Neural-network predictions for possibly hypothetical materials (not calculations).

We ran ML-r²SCAN on Zn4Co5 (space group I4/mmm, No. 139) and found that its smallest principal Drude plasma energy ħω_p is 5.75 eV.
When GaAgScSb (space group Pmmm, No. 47) is calculated with ML-r²SCAN, the smallest principal Drude plasma energy ħω_p is 5.31 eV.
We ran ML-r²SCAN on Zn3Pt2B2N3 (space group I4/mmm) and found that its smallest principal Drude plasma energy ħω_p is 1.34 eV.
We ran ML-r²SCAN on Pd24IrIn3NbMn6Sc4 (space group P63mc, No. 186) and found that its smallest principal Drude plasma energy ħω_p is 2.13 eV.
When Ni2LaGe (space group P63/mmc, No. 194) is calculated with ML-r²SCAN, the smallest principal Drude plasma energy ħω_p is 2.99 eV.
We ran ML-r²SCAN on AuPtMn (space group Imm2, No. 44) and found that its smallest principal Drude plasma energy ħω_p is 4.19 eV.
When ZnNi2GePt10 (space group P42/mcm, No. 132) is calculated with ML-r²SCAN, the smallest principal Drude plasma energy ħω_p is 3.66 eV.
We ran ML-r²SCAN on Fe8Mg3Sc (space group R3m, No. 160) and found that its smallest principal Drude plasma energy ħω_p is 3.86 eV.
When Pt12Cu3Ga3Zn9Sr (space group C2/m, No. 12) is calculated with ML-r²SCAN, the smallest principal Drude plasma energy ħω_p is 3.59 eV.
We ran ML-r²SCAN on Zn4Pt4NiMg (space group Pm, No. 6) and found that its smallest principal Drude plasma energy ħω_p is 4.96 eV.
We ran ML-r²SCAN on In3YCa2 (space group P4/mmm, No. 123) and found that its smallest principal Drude plasma energy ħω_p is 4.17 eV.
We ran ML-r²SCAN on Sc6SiSb2Se3 (space group C2/m) and found that its smallest principal Drude plasma energy ħω_p is 3.39 eV.
We ran ML-r²SCAN on GaAu3Ca4 (space group Pmm2, No. 25) and found that its smallest principal Drude plasma energy ħω_p is 2.80 eV.
We ran ML-r²SCAN on GaLa3Si (space group P21/m, No. 11) and found that its smallest principal Drude plasma energy ħω_p is 1.49 eV.
When Ge8In2Sb (space group P-1, No. 2) is calculated with ML-r²SCAN, the smallest principal Drude plasma energy ħω_p is 1.51 eV.
When Au3Rh16PtIr12 (space group I4/mmm, No. 139) is calculated with ML-r²SCAN, the smallest principal Drude plasma energy ħω_p is 4.66 eV.